Estimates, from a fitted model

Table. ML-estimated ionization energy [eV].
GeS0.4O0.6 5.8
ZrS0.3Se1.7 6.3
HfO0.22Se1.78 6.1
NdY3Se6 6.1
SnH5CI3As2 5.4
LaMg3As3 4.7
Rb2AgBiBr3.8I2.2 6.3
CoCSN 6.2
TlC3AuO5 6.8
PdPS3 6.3
Te0.04Se0.96 5.9
Rb3Au2I9 (#164) 6.1
HfSnH6NBr3 6.1
CsMgAs 2.7
Ge2Te3 5.2
PtPS3 (#12) 6.4